Estimated by a model fitted to DFT

At the ML-HSE06 level, Zn on Ga's site next to interstitial C in β-Ga2O3 (remark: shallow levels aren't counted) shows a +3/+1 thermodynamic level (from VBM) of 0.44 eV.

According to ML-predicted HSE06, an interstitial Ni atom as a nearest neighbour of the B vacancy in bulk hexagonal BN (remark: shallow levels aren't counted) has a location of ε(-1/-2) above the valence band edge of 4.92 eV.

According to ML-estimated HSE06, S on the O sublattice and one C atom in place of a host O atom on neighbouring sites in m-ZrO2 has a binding energy (attraction positive) for C_O(+6) + S_O(+2) → C_O–S_O(+8) of -0.7 eV.

At the estimated HSE06 level, Ge_int in charge state +2 in ZnTe [F-43m] (zinc-blende) shows an energy barrier for diffusion (excluding formation) of 0.88 eV.

At the ML-estimated HSE06 level, Sn on C's site next to interstitial Mn in 3C-SiC shows a binding energy (Fermi level at the valence band's top) of -0.07 eV.

At the ML-HSE06 level, a complex of Cl replacing a N atom and the N vacancy in α-GaN shows a binding energy when E_F lies at mid-gap of -0.58 eV.

At the ML-HSE06 level, one Cd atom in place of a host Si atom paired with Zn at a site normally held by Si at nearest-neighbour distance in α-quartz SiO2 (remark: shallow levels aren't counted) shows a -2/-3 thermodynamic level below the CBM of 3.73 eV.

At the estimated HSE06 level, substitutional Be on the Hf site immediately neighbouring a vacant Hf site in HfZrO4 [Pc] (an ordered alloy) (remark: shallow levels aren't counted) shows a location of ε(0/-1) above the valence band edge of 1.49 eV.

According to estimated HSE06, a complex of C replacing a Ga atom and a Na atom at an interstitial site in zinc-blende GaAs has a binding energy for E_F pinned at the valence band's top of -0.22 eV.

At the ML-HSE06 level, the first-neighbour pair formed by Ni occupying one Hf site and Ag occupying one Hf site in monoclinic HfO2 [P21/c] (remark: shallow levels aren't counted) shows a ε(+1/0) above the valence band maximum of 0.48 eV.

At the ML-HSE06 level, S interstitial with charge -2 in Sc2O3 (bixbyite) shows an energy barrier for diffusion (excluding formation) of 1.86 eV.

According to surrogate HSE06, the Ga_Ge substitutional defect immediately neighbouring the Ga_Ge substitutional defect in tetragonal GeO2 has a reaction energy gain for Ga_Ge(0) + Ga_Ge(0) → Ga_Ge–Ga_Ge(0) of 0.65 eV.